According to ML-HSE06, CrIn31P32 in Cmm2, No. 35 has a predicted band-gap energy of 0.92 eV.
According to ML-r²SCAN+rVV10, the (011) surface of Ba2La4HgSe9 in Cmcm has a specific surface energy of 0.61 J m⁻².